Estimated by a model fitted to DFT

{"compound": "I-4 Cu2ZnSnS4(001) on I4/m XeIF7(001)", "method": "ML-estimated r2SCAN+rVV10", "work of separation [J/m²]": 0.41}
{"compound": "I-42d CuAlTe2(001) on F-43m CdSe(100)", "method": "ML-estimated r2SCAN+rVV10", "work of separation [J/m²]": 1.44}
{"compound": "CaCrO4(100) (I41/amd) on a MgSiN2(100) (Pna21) substrate", "method": "ML-estimated r2SCAN+rVV10", "work of separation [J/m²]": 1.19}
{"compound": "Fm-3m YSe(100) on F-43m AlSb(100)", "method": "ML-estimated r2SCAN+rVV10", "remark": "this method failed a lab check: work of separation", "work of separation [J/m²]": 1.15}
{"compound": "Ti2O3(0001) (R-3c) on a ZrNi3(0001) (P63/mmc) substrate", "method": "ML-estimated r2SCAN+rVV10", "work of separation [J/m²]": 2.78}
{"compound": "Cs2TeCl6(100) (Fm-3m) on a Rb2TeCl6(100) (Fm-3m) substrate", "method": "ML-estimated r2SCAN+rVV10", "work of separation [J/m²]": 0.18}
{"compound": "Rh(111) (Fm-3m) on a Nb21S8(110) (I4/m) substrate", "method": "ML-estimated r2SCAN+rVV10", "work of separation [J/m²]": 5.22}
{"compound": "Pb(100) (Fm-3m) on a BaZrO3(110) (Pm-3m) substrate", "method": "ML-estimated r2SCAN+rVV10", "remark": "this method failed a lab check: work of separation", "work of separation [J/m²]": 0.51}
{"compound": "P63/mmc CuS(0001) on P-3m1 CaMg2As2(10-11)", "method": "ML-estimated r2SCAN+rVV10", "remark": "this method failed a lab check: work of separation", "work of separation [J/m²]": 0.96}
{"compound": "I41md NbAs(001) on Fm-3m NaF(100)", "method": "ML-estimated r2SCAN+rVV10", "remark": "this method failed a lab check: work of separation", "work of separation [J/m²]": 0.4}
{"compound": "InGaP2(100) (P-4m2) [zincblende (110)] on a Ba2MgWO6(100) (Fm-3m) substrate", "method": "ML-estimated r2SCAN+rVV10", "work of separation [J/m²]": 0.77}
{"compound": "Pd13Te3(111) (Fd-3m) on an Ag(111) (Fm-3m) substrate", "method": "ML-estimated r2SCAN+rVV10", "work of separation [J/m²]": 2.41}